Calculated results with some random noise added

With approximate hybrid DFT (HSE06), we obtain for an O vacancy defect (VO) in cubic O3Sc2 a double donor level (2+/+) above E_v of 3.84 eV.
With approximate hybrid DFT (HSE06), we obtain for a gallium–nitrogen divacancy (VGa–VN) in GaN (remark: a lower state of v_Ga–v_N(+2) may be missing) a triple donor level (3+/2+) above E_v of 0.35 eV.
Calculations on a substitutional Si impurity at the Ga site next to a substitutional Si impurity at the Ga site (SiGa–SiGa) in AsGa with approximate hybrid DFT (HSE06) yield a binding energy of the complex for Si_Ga• + Si_Ga• → (Si_Ga–Si_Ga)•• (positive means attraction) of -0.14 eV.
With approximate DFT (r2SCAN), we obtain for He diffusing interstitially in C54 Si2Ti an E_mig for 3D diffusion of 0.19 eV.
With approximate hybrid DFT (HSE06), we obtain for a substitutional Si impurity at the Ge site next to a Ge vacancy defect (SiGe–VGe) in hexagonal GeO2 (remark: Si_Ge–v_Ge(0) has rearranged away from the named sites; the host may rearrange around Si_Ge–v_Ge(0); Si_Ge–v_Ge can rearrange into a lower defect; v_Ge can rearrange into a lower defect) a binding energy of the complex for neutral pair from neutral constituents (positive means attraction) of 0.24 eV.
Calculations on a substitutional Y impurity at the Ti site next to a H interstitial defect (Y_Ti–H_i) in anatase O2Ti (I41/amd) with approximate hybrid DFT (HSE06) yield a binding energy of the complex for Y_Ti′ + H_i• → (Y_Ti–H_i)× (positive means attraction) of 0.68 eV.
Calculations on Al on Si's site next to As on Si's site in alpha-quartz SiO2 (P3221) with approximate hybrid DFT (HSE06) yield a transition level (0/2-) above E_v of 5.37 eV.
With approximate hybrid DFT (HSE06), we obtain for O-vacancy-assisted migration of O-site S in corundum Al2O3 (charge state +2) an E_mig for 3D diffusion of 2.27 eV.
Calculations on Ca on Ga's site next to Li on Ga's site in β-Ga2O3 (C2/m) with approximate hybrid DFT (HSE06) yield a binding energy of the complex for neutral pair from neutral constituents (positive means attraction) of 1.55 eV.
Calculations on an As substitutional next to a C interstitial (As_C–C_i) in cubic diamond (C) with approximate hybrid DFT (HSE06) yield a binding energy of the complex for As_C• + C_i× → (As_C–C_i)• (positive means attraction) of 1.29 eV.
Calculations on N on O's site next to a vacancy of O in ZrSiO4 (I41/amd) with approximate hybrid DFT (HSE06) yield a transition level (-/3-) above E_v of 6.47 eV.
Calculations on W diffusing interstitially in ordered ferroelectric Hf0.5Zr0.5O2 (charge state +2) with approximate DFT (r2SCAN) yield a [0 0 1] migration barrier of 2.21 eV.